Approximate values: calculated results with some random noise added.

Applied to Al0.5Ga0.5As/Hg0.1875Zn0.8125S0.375Se0.625 on Ge(110) (remark: this method failed a lab check: barrier for electrons), approximate HSE06 + spin-orbit coupling gives the conduction band step from the first layer to the second layer as -0.77 eV.
With approximate r2SCAN, the upper limit of the migration energy for three-dimensional diffusion for vacancy-assisted diffusion of substitutional Al on Si sites in 4H-silicon carbide (q = -2, unpaired electrons: 3) (remark: The lowest form has the vacancy as far from the guest as the definition allows, so they may repel, and be kept together only by the definition; If the spin changes on the way, to 1 unpaired electrons, the barrier in r2SCAN could be as low as 3.64 eV) is 4.58 eV.
Within the approximate PBE0 approximation, the transition level ε(−2/−3) measured from the VBM for a Hf atom occupying a Si lattice site neighboring Si on the N site in β-silicon nitride (remark: some electrons of Hf_Si–Si_N(-3) may be the host's own) takes the value about 5.09 eV.
For vacancy-assisted diffusion of substitutional Au on Ta sites in bcc tantalum, approximate r2SCAN gives the solute-vacancy binding energy (positive when binding is favorable) as 0.31 eV.
